Surrogate-model predictions for materials that may not exist:

Crystal; Symmetry; Method; Electrical resistivity at 300 K [μΩ·cm]
Hf7Ge4; C2/m; ML-PBEsol; 73